Estimated by a model fitted to DFT

{"formula": "interface between La(111) and Ti-ended Ti2SnC(0001) (211 MAX type)", "xc": "ML-r2SCAN+rVV10", "remark": "this method has passed no lab check, and failed one on pairs that react", "work of separation [J/m²]": 2.68}